Surrogate-model predictions

crystal; theory; work of separation [J/m²]
OsAl2(001) grown on ZnCl2(110); ML-predicted r2SCAN+rVV10; 0.96